# Predictions of a model fitted to DFT

Ag and Zn on each other's sites in AgZn2GaTe4 (space group I-42m) (charge: 0) was studied in ML-r2SCAN+rVV10, where its energy to exchange two nearby atoms equals 0.20 eV.
The (011) surface of MoAl3 (space group P-1) was studied in ML-DFT (r2SCAN), where its surface energy equals 1.76 J/m².
a rhombohedral MoBO3(02-21) slab (space group R-3c, rhombohedral) (from the bulk band edges) was studied in ML-r2SCAN+U, where its ionization potential equals 5.88 eV.
Cu$_{63}$P$_{21}$Ni$_{16}$ glass was studied in ML-DFT (r2SCAN) (remark: a learned potential made the glass), where its formation energy equals -0.07 eV/atom.
Within ML-r2SCAN+rVV10 with HSE06 band edges, the Tl(0001)–1L BiOI interface (remark: this method failed a lab check) is found to have an electron barrier of -0.57 eV.
Se$_{52}$As$_{44}$S$_4$ glass was studied in ML-r2SCAN+rVV10 (remark: a learned potential made the glass), where its Young's modulus equals 15.3 GPa.
F on O's site in Hg2GeO4 (space group Fddd) was studied in ML-hybrid DFT (HSE06) (remark: further charges may be stable), where its transition level above valence band (+1/0) equals 2.31 eV.
largely disordered YPb on amorphous ZrO2 was studied in ML-DFT (r2SCAN) (remark: a learned potential made the glass), where its unrelaxed work of separation equals 3.39 J/m².
Na$_2$PuSe$_2$S (space group #12) was studied in ML-DFT (r2SCAN), where its predicted band gap equals 0.45 eV.
YInO$_3$/Sr$_{0.5}$Pb$_{0.5}$HfO$_3$ grown on Sr$_{0.5}$Pb$_{0.5}$Sn$_{0.5}$Ti$_{0.5}$O$_3$(001) was studied in an ML model of a dielectric-dependent hybrid + SOC (remark: this method failed a lab check), where its electron barrier from the first layer into the second equals -0.26 eV.
the Th$_2$GaAs (001) surface (space group #141) was studied in an ML model of the study of adsorption in HSE06+D4 (starting from r2SCAN's structures), where its adsorption energy of O by HSE06+D4 equals -1.67 eV.
the MoB/GaSb(100) contact was studied in ML-DFT (r2SCAN), where its interface energy equals 1.69 J/m².
Within ML-r2SCAN with HSE06 band edges, P replacing O (P$_{\mathrm{O}}$) in SrBi$_2$Ta$_2$O$_9$ (space group #36) (at the chemical potential limit most favorable to the defect) (remark: further charges may be stable) is found to have a formation energy with Fermi level in mid gap of 3.93 eV.
Within ML-DFT (r2SCAN), GeO$_2$-Ga$_2$O$_3$-WO$_3$ glass (29.1 mol% WO$_3$ and 21.2 mol% Ga$_2$O$_3$, balance GeO$_2$) (remark: a learned potential made the glass) is found to have a static dielectric constant of 7.7.
the SrFeY$_2$ (010) surface (space group #63) was studied in ML-DFT (r2SCAN), where its work function equals 2.49 eV.
A neutral O vacancy (V$_{\mathrm{O}}$) in Sr$_2$MnCuO$_6$ (space group #14) (at the O-rich extreme) was studied in ML-DFT (r2SCAN), where its defect formation energy equals 0.84 eV.
Within ML-hybrid DFT (HSE06), Zn replacing Tl (Zn$_{\mathrm{Tl}}$) in TlRuO$_3$ (space group #148) (remark: further charges may be stable) is found to have a transition level above valence band (+1/0) of 0.96 eV.
the CsAgS$_3$ (100) surface (space group #15) was studied in ML-DFT (r2SCAN), where its ionization potential equals 4.26 eV.
Within ML-DFT (r2SCAN), a dilute Cu solute in Sn (space group I41/amd) is found to have a heat of solution from its element of 0.75 eV.
Within ML-r2SCAN+rVV10, the Cr(110)–1L SnSe$_2$ interface is found to have a unrelaxed work of separation of 6.41 J/m².
Within ML-r2SCAN+rVV10, a ScPt$_3$(110)/BiAlO$_3$(11$\bar{2}$0) stack (remark: this method failed a lab check) is found to have a work of separation of 2.63 J/m².
the CaZnOTe (11$\bar{2}$0) surface (space group #186) was studied in ML-DFT (r2SCAN), where its surface energy equals 0.48 J/m².
BaLaMgSbO$_6$ (space group #160) was studied in ML-hybrid DFT (HSE06), where its predicted band gap equals 5.26 eV.
Within ML-DFT (r2SCAN), crystalline Ru3CoN4 on amorphous HfO2 (remark: a learned potential made the glass) is found to have a unrelaxed work of separation of 1.82 J/m².